# Estimates from a network trained on simulations (not calculations)

triclinic Ba3Al2(HPO3)6 (space group P-1), (010)-oriented surface, from the bulk band edges
functional: ML-DFT (r2SCAN)
ionization potential (IP): 6.79 eV

triclinic BaRh2(P2O7)2 (space group P-1), (100)-oriented surface, from the bulk band edges
functional: ML-hybrid DFT (HSE06)
ionization potential (IP): 7.55 eV

monoclinic BiNbO4 (space group C2/c), (010)-oriented surface, from the bulk band edges
functional: ML-hybrid DFT (HSE06)
ionization potential (IP): 7.25 eV

Mn3B7O13I (space group F-43c), (331) surface, from the bulk band edges
functional: ML-r²SCAN+U
ionization potential (IP): 6.37 eV

triclinic C20H32HgN4O6S2 (space group P-1), (110)-oriented surface, from the bulk band edges
functional: ML-r²SCAN+rVV10
ionization potential (IP): 5.88 eV

Cu2YCrO4 (space group P-3m1), (01-12) surface, from the bulk band edges
functional: ML-r²SCAN+U
ionization potential (IP): 4.46 eV

triclinic ordered Hf0.5Ti0.5O2 (space group P-1), (-121)-oriented surface, from the bulk band edges
functional: ML-hybrid DFT (HSE06)
ionization potential (IP): 8.40 eV

rhombohedral KIrF6 (space group R-3), (11-20)-oriented surface, from the bulk band edges
functional: ML-hybrid DFT (HSE06)
ionization potential (IP): 8.77 eV

tetragonal Sr2CaBiN (space group P4/mmm), (201)-oriented surface, from the bulk band edges
functional: ML-hybrid DFT (HSE06)
ionization potential (IP): 2.44 eV

BaTiGeO5 (space group C2/c), (10-1) surface, from the bulk band edges
functional: ML-DFT (r2SCAN)
ionization potential (IP): 6.89 eV

M'-type TmTaO4, (120)-oriented surface, from the bulk band edges
functional: ML-DFT (r2SCAN)
remark: 4f levels left out
ionization potential (IP): 7.69 eV

orthorhombic Y2RhSbO7 (space group Imma), (123)-oriented surface, from the bulk band edges
functional: ML-hybrid DFT (HSE06)
ionization potential (IP): 5.97 eV

Al3ZnSi4Sb2As3 (space group C2/m), (31-1) surface, from the bulk band edges
functional: ML-hybrid DFT (HSE06)
ionization potential (IP): 5.04 eV

rhombohedral Sr3FeCrO6 (space group R-3c), (10-11)-oriented surface, from the bulk band edges
functional: ML-r²SCAN+U
ionization potential (IP): 3.95 eV

tetragonal SrAs3 (space group P-421m), (100)-oriented surface, from the bulk band edges
functional: ML-r²SCAN+rVV10
ionization potential (IP): 4.59 eV

monoclinic Na2Cr2HfS6 (space group C2/m), (201)-oriented surface, from the bulk band edges
functional: ML-DFT (r2SCAN)
ionization potential (IP): 5.49 eV

rhombohedral YInGa2Br6 (space group R3), (01-12)-oriented surface, from the bulk band edges
functional: ML-r²SCAN+rVV10
ionization potential (IP): 5.81 eV

tetragonal BiMg2PO6 (space group I-4m2), (001)-oriented surface, from the bulk band edges
functional: ML-hybrid DFT (HSE06)
ionization potential (IP): 6.08 eV

CaSeSi4O10 (space group P4/ncc), (001) surface, from the bulk band edges
functional: ML-hybrid DFT (HSE06)
ionization potential (IP): 6.16 eV

Ba2ZnTeO6 (space group Fm-3m), (100) surface, from the bulk band edges
functional: ML-hybrid DFT (HSE06)
ionization potential (IP): 4.99 eV

orthorhombic BaRh2O4 (space group Pmmn), (011)-oriented surface, from the bulk band edges
functional: ML-DFT (r2SCAN)
ionization potential (IP): 4.00 eV

rhombohedral AgP3Se6 (space group R3), (01-12)-oriented surface, from the bulk band edges
functional: ML-DFT (r2SCAN)
ionization potential (IP): 5.69 eV

monoclinic NaAlC6H3F5 (space group P21), (10-2)-oriented surface, from the bulk band edges
functional: ML-hybrid DFT (HSE06)
ionization potential (IP): 6.97 eV

triclinic K4Na2Sr3Sn3 (space group P-1), (01-1)-oriented surface, from the bulk band edges
functional: ML-DFT (r2SCAN)
ionization potential (IP): 2.20 eV

orthorhombic MgNiPdO4 (space group Imma), (101)-oriented surface, from the bulk band edges
functional: ML-hybrid DFT (HSE06)
ionization potential (IP): 4.66 eV

triclinic MnCrGe2Ru2O6 (space group P-1), (001)-oriented surface, from the bulk band edges
functional: ML-r²SCAN+U
ionization potential (IP): 4.92 eV

TiO(SeO4) (space group Pnma), (001) surface, from the bulk band edges
functional: ML-hybrid DFT (HSE06)
ionization potential (IP): 9.05 eV

rhombohedral Sc2TeSe2 (space group R-3m), (0001)-oriented surface, from the bulk band edges
functional: ML-hybrid DFT (HSE06)
ionization potential (IP): 6.19 eV

orthorhombic BaAs2O6 (space group Fddd), (010)-oriented surface, from the bulk band edges
functional: ML-DFT (r2SCAN)
ionization potential (IP): 7.92 eV

monoclinic Na3In10BiPb6S24 (space group P21/c), (10-2)-oriented surface, from the bulk band edges
functional: ML-hybrid DFT (HSE06)
ionization potential (IP): 5.75 eV

monoclinic Sr2Pt3O8 (space group C2/m), (110)-oriented surface, from the bulk band edges
functional: ML-DFT (r2SCAN)
ionization potential (IP): 4.39 eV

BaSr2Ca4Ni2O9 (space group P-1), (111) surface, from the bulk band edges
functional: ML-hybrid DFT (HSE06)
ionization potential (IP): 4.16 eV